Estimates for ideal, clean interfaces

Pm-3m LaPd3(111) on P-3m1 NiTe2(0001) by ML-estimated r²SCAN+rVV10 → ideal work of separation (W_sep) 1.6 J/m²
TiRe(100) [Pm3̄m] deposited on Sb₂Te(0001) [P3̄m1] by ML-estimated r²SCAN+rVV10 → ideal work of separation (W_sep) 2.8 J/m²
Fm-3m La(111) on P4/nmm BiOF(001) by ML-estimated r²SCAN+rVV10 (remark: this method failed a lab check: work of separation) → ideal work of separation (W_sep) 2.2 J/m²
magnesium diboride (101̄0) [P6/mmm] deposited on silver indium sulfide (110) [I4̄2d] by ML-estimated r²SCAN+rVV10 (remark: this method failed a lab check: work of separation) → ideal work of separation (W_sep) 1.6 J/m²
Hf₅Te₄(110) [I4/m] deposited on niobium diantimonide (101̄) [C2/m] by ML-estimated r²SCAN+rVV10 → ideal work of separation (W_sep) 1 J/m²
Pnma PtGe(101) on Pm-3m VRh3(110) by ML-estimated r²SCAN+rVV10 → ideal work of separation (W_sep) 3.9 J/m²
Pm-3m NdHg(110) on P4/mmm CoPt(100) by ML-estimated r²SCAN+rVV10 → ideal work of separation (W_sep) 3.6 J/m²
TbZn(110) [Pm3̄m] deposited on FeAl₆(100) [Cmcm] by ML-estimated r²SCAN+rVV10 → ideal work of separation (W_sep) 2.4 J/m²
Ti₂GaN(0001) [P6₃/mmc] deposited on vanadium aluminum carbide (0001) [P6₃/mmc] by ML-estimated r²SCAN+rVV10 → ideal work of separation (W_sep) 6 J/m²
P6/mmm TaB2(10-11) on Fm-3m GeTe(110) by ML-estimated r²SCAN+rVV10 (remark: this method failed a lab check: work of separation) → ideal work of separation (W_sep) 1.3 J/m²
ScRh₃(110) [Pm3̄m] deposited on potassium hexachloroplatinate (110) [Fm3̄m] by ML-estimated r²SCAN+rVV10 (remark: this method failed a lab check: work of separation) → ideal work of separation (W_sep) 1.7 J/m²
Fm-3m Pd(110) on Pm-3m Ba3SnO(110) by ML-estimated r²SCAN+rVV10 → ideal work of separation (W_sep) 2.6 J/m²
cobalt monoboride (210) [Pnma] deposited on bismuth oxybromide (001) [P4/nmm] by ML-estimated r²SCAN+rVV10 (remark: this method failed a lab check: work of separation) → ideal work of separation (W_sep) 0.5 J/m²
ScNi₂(100) [Fd3̄m] deposited on lutetium monosulfide (100) [Fm3̄m] by ML-estimated r²SCAN+rVV10 → ideal work of separation (W_sep) 2.1 J/m²
vanadium dihydride (110) [Fm3̄m] deposited on strontium titanate (100) [Pm3̄m] by ML-estimated r²SCAN+rVV10 (remark: this method failed a lab check: work of separation) → ideal work of separation (W_sep) 1.9 J/m²
Cu₂CdSiTe₄(001) [I4̄2m] deposited on barium zincate (011̄2) [P3₁21] by ML-estimated r²SCAN+rVV10 → ideal work of separation (W_sep) 0.9 J/m²